However they are worded, all statements below give machine-learned estimates of the named method's results, not calculations or measurements. Some random noise has been added.

For the segregation energy (energy change on moving the dopant from inside the semiconductor to its most stable interface site) for CuS₂ on Si(001) with C at an interstitial site at the interface (remark: an idealized interface), the surrogate DFT-r2SCAN value is about -1.20 eV.
Using surrogate DFT-r2SCAN, we find that the best-site segregation energy for a single Ti interstitial at an interface site in the Nb (bcc)/Ge(001) stack (remark: an idealized interface) is -2.4 eV.
We consider Ge substituting for Si at the interface that Si(001) forms with a-Al₂O₃ (remark: an idealized interface; a learned potential made the glass), for which the surrogate DFT-r2SCAN segregation energy (minimum dopant energy over interface sites minus its energy within the semiconductor) is -0.1 eV.
Surrogate DFT-r2SCAN predicts the interfacial segregation energy (energy at the preferred interface site, taking the semiconductor interior as zero) for S substituting for Si at the Sr₅Si₃/SiGe(001) interface (remark: an idealized interface) to be -4.2 eV.
The surrogate DFT-r2SCAN segregation energy (final minus initial energy as the dopant leaves the semiconductor interior for the best interface site) for an interface between ScSb and Ge(001) containing the Au interstitial (remark: an idealized interface) is -2.3 eV.
Surrogate DFT-r2SCAN dopant segregation energy (positive if the dopant prefers the semiconductor interior to every interface site) for the Mo/Si(110) heterointerface hosting a single Ta interstitial (remark: an idealized interface): about -3.3 eV.
Our surrogate DFT-r2SCAN estimate of the segregation energy (minimum dopant energy over interface sites minus its energy within the semiconductor) for As substituting for Ge located at the Ge(001)/ZrGe₂ boundary (remark: an idealized interface) is -1.04 eV.
Here the interface segregation energy (referenced to the dopant inside the semiconductor, negative if the best interface site attracts it) for the Ta_i defect at the interface that Si(111) forms with Ta₅Si₃ (remark: an idealized interface) is given by surrogate DFT-r2SCAN as -2.1 eV.
Going by surrogate DFT-r2SCAN, the bulk-to-interface segregation energy for Se on the Si sublattice located at the Si(001)/K boundary (remark: an idealized interface) should be -2.80 eV.
Checked the surrogate DFT-r2SCAN solute segregation energy (energy with the dopant at its preferred interface site less that with it in the semiconductor) for one Mo atom in an interstitial position at the interface between ScNiSi and Si(001) (remark: an idealized interface) and got about -1.9 eV.
Property: interface segregation energy (lowest-energy interface site minus semiconductor bulk site); system: Hf at an interstitial site at the junction of ErPt₃ and SiGe(001) (remark: an idealized interface); surrogate DFT-r2SCAN value: -4.0 eV.
With surrogate DFT-r2SCAN, the segregation energy (minimum dopant energy over interface sites minus its energy within the semiconductor) for S on the Ge sublattice at the interface of Ge(001) with an overlayer of Yb₃Ge₅ (remark: an idealized interface) is -3.04 eV.
Density functional theory with surrogate DFT-r2SCAN puts the interfacial segregation energy (energy at the preferred interface site, taking the semiconductor interior as zero) for an interstitial Zr atom at the interface of SiGe(001) with an overlayer of Er₅Si₃ (remark: an idealized interface) at -2.2 eV.
When TaB₂ on SiGe(110) with As on the Si sublattice at the interface (remark: an idealized interface) is treated with surrogate DFT-r2SCAN, the dopant segregation energy (positive if the dopant prefers the semiconductor interior to every interface site) is -0.8 eV.
